the Mg-Rh-Co compound Mg5Rh6Co (space group Immm) was studied in ML-DFT (r2SCAN), where its optical reflectivity R at 633 nm equals 61.1 %. Within ML-DFT (r2SCAN), the La-Cr compound LaCr2 (space group P6/mmm) is found to have an optical reflectivity R at 633 nm of 56.0 %. HfNb3C2Al2 (space group P3m1) was studied in ML-DFT (r2SCAN), where its optical reflectivity R at 633 nm equals 47.9 %. Within ML-r2SCAN+rVV10, Sn5SSe4 (space group C2/m) is found to have an optical reflectivity R at 633 nm of 61.1 %. SrPtZnSi2 (space group I-4m2) was studied in ML-DFT (r2SCAN), where its optical reflectivity R at 633 nm equals 36.5 %. Within ML-DFT (r2SCAN), Ti5Ru7Sb3 (titanium ruthenium antimonide) (space group R3m) is found to have an optical reflectivity R at 633 nm of 54.9 %. RhSnTe4 (rhodium tin telluride) (space group P2_1/c) was studied in ML-DFT (r2SCAN), where its optical reflectivity R at 633 nm equals 53.6 %. La3MnCo8 (space group R3m) was studied in ML-DFT (r2SCAN), where its optical reflectivity R at 633 nm equals 58.2 %. F6Ga5Fe (space group C2/m) was studied in ML-DFT (r2SCAN), where its optical reflectivity R at 633 nm equals 43.1 %. Pt3Ge (space group Pm-3m) was studied in ML-DFT (r2SCAN), where its optical reflectivity R at 633 nm equals 60.1 %. Within ML-r2SCAN+rVV10, Sr2YS3 (strontium yttrium sulfide) (space group C2/m) is found to have an optical reflectivity R at 633 nm of 9.5 %. Within ML-r2SCAN+rVV10, ErTe6Mo6Pd2 (space group R-3) is found to have an optical reflectivity R at 633 nm of 46.3 %. Within ML-DFT (r2SCAN), DyCuSi (space group P63/mmc) is found to have an optical reflectivity R at 633 nm of 62.5 %. Within ML-DFT (r2SCAN), the Hf-Ni-Zn compound HfNi2Zn (space group P6_3/mmc) is found to have an optical reflectivity R at 633 nm of 54.9 %. Within ML-DFT (r2SCAN), the Zr-Zn-In compound Zr2Zn2In (space group Cmmm) is found to have an optical reflectivity R at 633 nm of 51.9 %. Within ML-DFT (r2SCAN), In5SrBi (space group I4mm) is found to have an optical reflectivity R at 633 nm of 74.0 %. Within ML-DFT (r2SCAN), Sc2TiNbC4 (scandium titanium niobium carbide) (space group P2/m) is found to have an optical reflectivity R at 633 nm of 47.2 %. TaCr8SnAs7 (tantalum chromium tin arsenide) (space group Fmmm) was studied in ML-DFT (r2SCAN), where its optical reflectivity R at 633 nm equals 49.9 %. Within ML-DFT (r2SCAN), NbSnP (space group Fddd) is found to have an optical reflectivity R at 633 nm of 51.1 %. Within ML-DFT (r2SCAN), the Y-Au-Hg compound Y6AuHg4 (space group Cmcm) is found to have an optical reflectivity R at 633 nm of 50.3 %. Within ML-DFT (r2SCAN), La3Rh4Si4 (lanthanum rhodium silicide) (space group I-43m) is found to have an optical reflectivity R at 633 nm of 49.6 %. Within ML-DFT (r2SCAN), CaNiZnSn2 (space group P4/nmm) is found to have an optical reflectivity R at 633 nm of 47.8 %. Within ML-DFT (r2SCAN), the In-Pt-Ru compound In14PtRu (space group Cmmm) is found to have an optical reflectivity R at 633 nm of 74.3 %. Within ML-DFT (r2SCAN), the Ba-In-Mg compound Ba2In6Mg3 (space group P-62m) is found to have an optical reflectivity R at 633 nm of 60.9 %.